Estimated by a model fitted to DFT

formula; method; remark; work of separation W_sep [J m-2]
tetragonal ZrO₂(001) deposited on cubic ZnAl₂O₄(100); ML-predicted r²SCAN+rVV10; -; 2.62
antifluorite Ir₂P(110) deposited on monoclinic BiVO₄(111̄); ML-predicted r²SCAN+rVV10; this method failed a lab check: work of separation; 0.86